Surrogate-model predictions

I4/mmm In(110) on P63/mmc WSe2(0001) by ML-estimated r2SCAN+rVV10 (remark: this method failed a lab check: work of separation) => work of separation per unit area 0.4 J m-2
orthorhombic CrB(010) grown on tetragonal Co2B(110) by ML-estimated r2SCAN+rVV10 => work of separation per unit area 5.6 J m-2
TiAl(101)/WSi-ended W5Si3(110) by ML-estimated r2SCAN+rVV10 (remark: this method has passed no lab check, and failed one on pairs that react) => interface separation energy 4.1 J m-2
cubic Au(111) grown on orthorhombic IrSi(101) by ML-estimated r2SCAN+rVV10 => work of separation per unit area 2.3 J m-2
orthorhombic CaNb2O6(100) grown on rhombohedral CdCN2(11-20) by ML-estimated r2SCAN+rVV10 => work of separation per unit area 0.9 J m-2
P63/mmc Lu(10-10) on Pm-3m TbMg(100) by ML-estimated r2SCAN+rVV10 => work of separation per unit area 2.3 J m-2
orthorhombic Ni2Si(100) grown on cubic CoGa(110) by ML-estimated r2SCAN+rVV10 => work of separation per unit area 3.4 J m-2
tetragonal ZrAl3(001) grown on hexagonal Sc5Si3(10-10) by ML-estimated r2SCAN+rVV10 => work of separation per unit area 2.5 J m-2
orthorhombic LaGaO3(100) grown on cubic CsPbCl3(110) by ML-estimated r2SCAN+rVV10 => work of separation per unit area 0.9 J m-2
tetragonal Nb3Si2(100) grown on triclinic Te3SeO8(001) by ML-estimated r2SCAN+rVV10 (remark: this method failed a lab check: work of separation) => work of separation per unit area 3.2 J m-2
tetragonal NbP(001) grown on cubic ZrRh3(111) by ML-estimated r2SCAN+rVV10 => work of separation per unit area 4.7 J m-2
P42/mnm CoGa3(111) on P63/mmc C(0001) by ML-estimated r2SCAN+rVV10 => work of separation per unit area 0.3 J m-2
orthorhombic P(010) grown on tetragonal HgCdTe2(001) [zincblende (100)] by ML-estimated r2SCAN+rVV10 => work of separation per unit area 0.3 J m-2
tetragonal TaAs(103) grown on cubic Si(110) by ML-estimated r2SCAN+rVV10 (remark: this method failed a lab check: work of separation) => work of separation per unit area 1.8 J m-2
Ti(0001) on HfO2(110) (polar orthorhombic hafnia structure) by ML-estimated r2SCAN+rVV10 (remark: this method failed a lab check: a work of adhesion's change between two substrates) => interface separation energy 2.7 J m-2
F-43m YPtSb(110) on P3221 CaIr2P2(10-10) by ML-estimated r2SCAN+rVV10 => work of separation per unit area 1.9 J m-2
I41/amd MoB(001) on P4/mbm YB4(001) by ML-estimated r2SCAN+rVV10 => work of separation per unit area 3.2 J m-2
tetragonal NbP(101) grown on trigonal SrMg2As2(0001) by ML-estimated r2SCAN+rVV10 (remark: this method failed a lab check: work of separation) => work of separation per unit area 1.2 J m-2
R-3 CaSnO3(10-14) on I-42d CuAlSe2(110) by ML-estimated r2SCAN+rVV10 => work of separation per unit area 1.4 J m-2
Cmcm YSi(001) on R3m NiS(11-20) by ML-estimated r2SCAN+rVV10 => work of separation per unit area 2.5 J m-2
trigonal Tm2O2S(0001) grown on cubic FeSi(100) by ML-estimated r2SCAN+rVV10 => work of separation per unit area 1.7 J m-2
hexagonal Nb5N6(10-12) grown on orthorhombic Cu3Ge(100) by ML-estimated r2SCAN+rVV10 => work of separation per unit area 1.8 J m-2
Pnma Ru2Si(010) on R3m GeTe(11-20) by ML-estimated r2SCAN+rVV10 (remark: this method failed a lab check: work of separation) => work of separation per unit area 2.4 J m-2
tetragonal CuAu(101) grown on rhombohedral Ti8C5(01-12) by ML-estimated r2SCAN+rVV10 => work of separation per unit area 2.8 J m-2
hexagonal Ti(0001) grown on orthorhombic Pd2B(101) by ML-estimated r2SCAN+rVV10 => work of separation per unit area 4.7 J m-2
P21/m Nb2Se3(10-1) on P21/m MoTe2(001) by ML-estimated r2SCAN+rVV10 => work of separation per unit area 0.4 J m-2
Cmcm Zr3AlN(010) on Fd-3m LaNi2(111) by ML-estimated r2SCAN+rVV10 => work of separation per unit area 3 J m-2
cubic Pt(100) grown on rhombohedral AgScO2(01-12) by ML-estimated r2SCAN+rVV10 (remark: this method failed a lab check: work of separation) => work of separation per unit area 1.8 J m-2
Au(111) on LaB6(111) (calcium hexaboride structure) by ML-estimated r2SCAN+rVV10 (remark: this method has passed no lab check, and failed one on pairs that react) => interface separation energy 1.4 J m-2
hexagonal Co(10-10) grown on cubic SiGe(110) by ML-estimated r2SCAN+rVV10 (remark: this method failed a lab check: work of separation) => work of separation per unit area 3 J m-2
orthorhombic Cu3Sn(001) grown on hexagonal Ti3SiC2(0001) by ML-estimated r2SCAN+rVV10 => work of separation per unit area 3.5 J m-2
tetragonal NiSi3P4(100) grown on orthorhombic GeAsSe(001) by ML-estimated r2SCAN+rVV10 => work of separation per unit area 0.2 J m-2